Q: What does an ML model of a dielectric-dependent hybrid+SOC give for the BaSnO<sub>3</sub>/LaAl<sub>0.5</sub>Lu<sub>0.5</sub>O<sub>3</sub> interface, pseudomorphic on LaLu<sub>0.75</sub>Y<sub>0.25</sub>O<sub>3</sub>(001) (remark: this method failed a lab check)?
A: The electron barrier from BaSnO<sub>3</sub> into LaAl<sub>0.5</sub>Lu<sub>0.5</sub>O<sub>3</sub> is 3.91 eV.

Q: What does ML-r2SCAN+rVV10 give for the trigonal Se(10-10)/cubic CoAl<sub>2</sub>O<sub>4</sub>(110) interface (remark: this method failed a lab check)?
A: The interface separation energy is 0.49 J m-2.

Q: What does ML-HSE06+SOC give for the In<sub>0.5</sub>Ga<sub>0.5</sub>P/In<sub>0.375</sub>Ga<sub>0.625</sub>As<sub>0.5625</sub>P<sub>0.4375</sub> interface, pseudomorphic on GaAs(001) (remark: this method failed a lab check)?
A: The hole barrier from In<sub>0.5</sub>Ga<sub>0.5</sub>P into In<sub>0.375</sub>Ga<sub>0.625</sub>As<sub>0.5625</sub>P<sub>0.4375</sub> is -0.37 eV.

Q: What does ML-r2SCAN meta-GGA give for Ru3SeS5 (space group P21)?
A: The predicted band gap E<sub>g</sub> is 0.69 eV.